crystal & space group & case & theory & remark & result \\
\hline
I41/amd MoB(001) on P42/mmc PtS(101) & - & - & ML-r2SCAN+rVV10 with HSE06 band edges & this method failed a lab check & Schottky barrier height for electrons 0.72 eV \\
In0.125Al0.6875Ga0.1875N/Al0.9375Ga0.0625N on ZnO(0001) & - & - & ML-HSE06 + spin-orbit coupling & this method failed a lab check & conduction band offset of Al$_{0.9375}$Ga$_{0.0625}$N with respect to In$_{0.125}$Al$_{0.6875}$Ga$_{0.1875}$N 0.78 eV \\
film of Ti$_{3}$Lu on a-SiO$_{2}$ & - & - & ML-r²SCAN & a learned potential made the glass & work of adhesion W$_{ad}$ for rigid separation 3.34 J/m^2 \\
Sb$_{2}$Te$_{3}$ monolayer on a Pd(110) electrode & - & - & ML-r2SCAN+rVV10 & - & work of adhesion W$_{adh}$ for rigid separation 2.59 J/m^2 \\
amorphous Al$_{0.6}$Zn$_{0.4}$O$_{0.64}$N$_{0.44}$ & - & - & ML-r2SCAN+rVV10 & a learned potential made the glass & Young's modulus E 146 GPa \\
Hf7ZrO16 & P1 & Si on Hf's site & ML-r2SCAN with HSE06 band edges & further charges may be stable & (0/-) level relative to the valence band maximum 4.81 eV \\
CuHg2AlTe4 & I-4 & - & ML-r²SCAN & - & effective mass of a hole (m*$_{h}$) 0.52 m_e \\
BaMnRhP2 & I-4m2 & - & ML-r²SCAN & - & intraband plasma frequency 2.45 eV \\
amorphous (TiO$_{2}$)$_{0.691}$(La$_{2}$O$_{3}$)$_{0.21}$(PbO)$_{0.074}$(Bi$_{2}$O$_{3}$)$_{0.025}$ & - & - & ML-r²SCAN & a learned potential made the glass & dielectric constant κ (static) 26.5 \\
RhPb2 on β-Ga2O3(010) & - & - & ML-r2SCAN with HSE06 band edges & this method failed a lab check & Schottky barrier height for electrons 0.91 eV \\
tetragonal ZnSeBr$_{4}$ & #82 & - & ML-r²SCAN & - & CBM effective mass 1.74 m_e \\
LaY3Mg4Pd4 & P3m1 & - & ML-r²SCAN & - & electrical resistivity at 300 K 56 μΩ cm \\
amorphous Ge$_{22}$Te$_{46}$S$_{32}$ (at.%) & - & - & ML-r2SCAN+rVV10 & a learned potential made the glass & ρ 4.39 g/cm3 \\
orthorhombic intermetallic Ca$_{3}$Ni$_{4}$In$_{4}$ & #71 & - & ML-r²SCAN & - & shear elastic modulus 26.5 GPa \\
LaRh2In2B & P4/mmm & B migration by the vacancy mechanism, path: the easiest & ML-r2SCAN on a learned potential's paths & - & migration energy ΔE$_{m}$ 2.39 eV \\
amorphous SiO2/HfO2 with an oxide layer of 50% Lu and 50% Mo & - & - & ML-r²SCAN & a learned potential made the glass; this method failed a lab check; the HfO2 is largely crystalline & threshold voltage shift -0.119 V \\
amorphous Ga$_{5}$As$_{47}$Sb$_{21}$S$_{27}$ (at.%) & - & - & an ML model of a learned potential & - & ρ 4.56 g/cm3 \\
K(110) on SrHfO3(001) (orthorhombic perovskite structure) & - & - & ML-r2SCAN+rVV10 & this method failed a lab check & ideal work of separation (W$_{sep}$) 0.51 J/m^2 \\
PbAlO(GaO3) & Pnma & neutral O vacancy, O-rich & ML-r²SCAN & - & defect formation energy 4.88 eV \\
monoclinic intermetallic Ru$_{2}$CoRh & #8 & - & ML-r²SCAN & - & ΔH$_{f}$ 0.09 eV per atom \\
orthorhombic LiLaH$_{2}$O & #62 & - & ML-r²SCAN & - & bulk elastic modulus 71 GPa \\
cubic francium potassium yttrium iodide (Fr$_{2}$KYI$_{6}$) & #225 & - & ML-r2SCAN+rVV10 & - & ΔH$_{f}$ -1.70 eV per atom \\
amorphous TeO$_{2}$–HfO$_{2}$ (61 mol% TeO$_{2}$, 39 mol% HfO$_{2}$) & - & - & ML-r2SCAN with HSE06's shift & a learned potential made the glass; this method failed a lab check & predicted optical band gap (Tauc) 3.79 eV \\
rhombohedral Bi & #166 & dilute Pt impurity & ML-r2SCAN+rVV10 & - & solution energy referenced to the solute's elemental chemical potential 0.73 eV \\